These calculated values have been blurred a little, so none is exact

| compound | symmetry | system | method | remark | result |
|---|---|---|---|---|---|
| 4H-SiC | - | B on Si's site next to F on C's site | approximate HSE06 | - | fixed-charge binding energy for B_Si(-1) + F_C(+3) → B_Si–F_C(+2) 2.81 eV |
| monoclinic HfO2 | - | complex of a N_O substitution and substitutional N on the O sublattice | approximate HSE06 | - | +2/+1 thermodynamic level (from VBM) 2.49 eV |
| alpha-GaN | - | nearest-neighbour pair of Al occupying one Ga site and O on the N sublattice | approximate HSE06 | - | binding energy (attraction positive) for Al_Ga(0) + O_N(+1) → Al_Ga–O_N(+1) -0.26 eV |
| diamond (C) | - | Be on C's site next to interstitial H | approximate HSE06 | at or just beyond a band edge in HSE06 | position of the +1/0 level above the VBM -0.17 eV |
| silicon | - | nearest-neighbour pair of Au occupying one Si site and substitutional Ga on the Si site | approximate HSE06 | - | binding energy (positive if they attract) (Fermi level at the valence band's top) 1.44 eV |
| α-Al2O3 | - | nearest-neighbour pair of the Si-on-Al substitution and Ca at a site normally held by Al | approximate HSE06 | - | ε(0/-2) referenced to the valence band edge 7.42 eV |
| hafnon, HfSiO4 | - | F_O substitutional defect as a nearest neighbour of Si on the Hf sublattice | approximate HSE06 | - | location of ε(+1/0) above the valence band edge 4.47 eV |
| monoclinic ZrO2 | - | N_O substitutional defect with one La atom in place of a host Zr atom as its nearest neighbour | approximate HSE06 | - | energy lowering upon pairing, La_Zr(-1) + N_O(+2) → La_Zr–N_O(+1) 1.08 eV |
| h-BN | - | O on N's site next to O on N's site | approximate HSE06 | - | binding energy for E_F pinned at the valence band's top -1.26 eV |
| TiSi2 | Fddd | vacancy-mediated Cr_Ti (V_Ti partner), C54 | approximate r2SCAN | - | activation energy for migration (along [0 1 1]) 4.07 eV |
| β-Ga2O3 | - | C on O's site next to Fe on Ga's site | approximate HSE06 | the host may rearrange around C_O–Fe_Ga(+6); C_O–Fe_Ga(+6) may not be converged; C_O(+5) may not be converged | reaction energy gain for C_O(+5) + Fe_Ga(+1) → C_O–Fe_Ga(+6) 2.42 eV |
| HfZrO4 | Pc | lanthanum in place of one hafnium atom paired with a hydrogen atom at an interstitial site, an ordered alloy | approximate HSE06 | - | +1/0 ionization level above the VBM 0.56 eV |
| low quartz (SiO2) | - | C_Si substitution paired with Zr at a Si site | approximate HSE06 | C_Si–Zr_Si(-2) has rearranged away from the named sites; the host may rearrange around C_Si–Zr_Si(-2); some electrons of C_Si(-2) may be the host's own; the host may rearrange around C_Si(-2) | complex binding energy for total charge -2 2.41 eV |
| rutile GeO2 | - | Ga_Ge-Ga_Ge complex | approximate HSE06 | - | association energy for Ga_Ge(-1) + Ga_Ge(-1) → Ga_Ge–Ga_Ge(-2) -0.29 eV |